Approximate values: calculated results with some random noise added.

Q: What is the approximate r²SCAN+rVV10 with HSE06 band edges CBO (SrMg2As2 relative to GaAs) for a trigonal SrMg2As2(0001)/cubic GaAs(110) heterostructure? A: about -0.26 eV.
Our approximate r²SCAN+rVV10 with HSE06 band edges estimate of the CBO (Sc2S3 relative to C) for Fddd Sc2S3(001) on Fd-3m C(110) is -2.7 eV.
For a cubic CoAl2O4(100)/delafossite CuCrO2(1-102) heterostructure, approximate r²SCAN+rVV10 with HSE06 band edges gives the CBO (CoAl2O4 relative to CuCrO2) as about 1.59 eV.
Result for a cubic BaZrO3(100)/stannite Cu2CdSnTe4(001) heterostructure, approximate r²SCAN+rVV10 with HSE06 band edges level, CBO (BaZrO3 relative to Cu2CdSnTe4): about 2.30 eV.
